Rough figures, taken from calculations and perturbed at random

| Formula | Symmetry | Case | Theory | Remark | Result |
|---|---|---|---|---|---|
| ferroelectric orthorhombic HfO2 | - | Al-on-Hf substitution next to Mg at a site normally held by Hf | approximate HSE06 | the host may rearrange around Al_Hf–Mg_Hf(0); the host may rearrange around Mg_Hf(0) | binding energy of the pair in charge state 0 1.77 eV |
| SiO2 | P3221 | interstitially diffusing Cu [+1], α-quartz | approximate r2SCAN | - | migration enthalpy (along [0 0 1]) 0.09 eV |
| wurtzite GaN | P63mc | Sn at a site normally held by Ga in the first coordination shell of a vacant Ga site | approximate HSE06 | - | neutral complex dissociation energy 2.96 eV |
| β-Ga2O3 | - | Cl at an O site next to Mg substituting for Ga | approximate HSE06 | - | energy lowering upon pairing, Cl_O(+1) + Mg_Ga(-1) → Cl_O–Mg_Ga(0) 0.64 eV |
| alpha-Al2O3 | R-3c | Hf_Al-N_O pair | approximate HSE06 | - | thermodynamic charge transition level (+1/0) from the valence band 2.09 eV |
| monoclinic ZrO2 | P21/c | 1NN complex of a single Nb atom replacing Zr with O at an interstitial site | approximate HSE06 | - | -1/-2 level, VBM-referenced 4.56 eV |
| wurtzite AlN | P63mc | complex of the N interstitial and the Si-on-Al substitution at nearest-neighbour separation | approximate HSE06 | - | complex binding energy, Si_Al(+1) + N_i(0) → Si_Al–N_i(+1) 0.42 eV |